ML estimates for known or invented materials (not first-principles results):

[ML-r2SCAN+rVV10] YSc2Ag2S6 (space group P21, No. 4), at T = 300 K: median lifetime (heat carriers) = 4 ps
[ML-r2SCAN] Sr3Ca5 (space group P4mm, No. 99): interband ε2 (2 eV) = 3.7
[ML-r2SCAN] a-Ta35Ti65 (remark: a learned potential made the glass): mean bond length = 2.92 Å
[ML-r2SCAN] Ti2RhCu (space group P4/mmm, No. 123): interband ε2 (1.25 eV) = 31